At the ML-r2SCAN level, FeC on an Al₂O₃ substrate (remark: a learned potential made the glass) shows a work of adhesion Wad for rigid separation of 1.11 J/m^2.